{"compound": "BiP3S6", "space_group": "P2_1/m", "system": "(001) facet", "method": "ML-r²SCAN+rVV10", "ionization energy [eV]": 5.8}
{"compound": "BaZnScF7", "space_group": "P2_1/c", "system": "(10-2) facet", "method": "ML-r²SCAN", "ionization energy [eV]": 8.2}
{"compound": "Ba2AgO2F", "space_group": "R-3m", "system": "(01-15) facet", "method": "ML-r²SCAN", "ionization energy [eV]": 3.7}
{"compound": "Si6Al5O12", "space_group": "P-1", "system": "(001) facet", "method": "ML-r²SCAN+U+rVV10", "ionization energy [eV]": 5.1}
{"compound": "Zn2SnO4", "space_group": "P4122", "system": "(210) surface", "method": "ML-r²SCAN", "ionization energy [eV]": 6.1}
{"compound": "Cu3Ga5P2Se6", "space_group": "I-43m", "system": "(211) facet", "method": "ML-r²SCAN+rVV10", "ionization energy [eV]": 5.2}
{"compound": "Zn(OCs)F", "space_group": "Pnma", "system": "(301) facet", "method": "ML-r²SCAN", "ionization energy [eV]": 3.9}
{"compound": "Sr2Li6CaAt12", "space_group": "Pm", "system": "(001) facet", "method": "ML-r²SCAN+rVV10", "ionization energy [eV]": 6.2}
{"compound": "RaLaF5", "space_group": "C2/c", "system": "(10-1) facet", "method": "ML-r²SCAN", "ionization energy [eV]": 8.1}
{"compound": "BaZnS2", "space_group": "I-42d", "system": "(102) facet", "method": "ML-r²SCAN", "ionization energy [eV]": 4.8}
{"compound": "ZnMg5O6", "space_group": "C2/m", "system": "(10-1) facet", "method": "ML-r²SCAN+U+rVV10", "ionization energy [eV]": 5.3}
{"compound": "SrCaScBrO3", "space_group": "Imm2", "system": "(010) facet", "method": "ML-r²SCAN", "ionization energy [eV]": 5.9}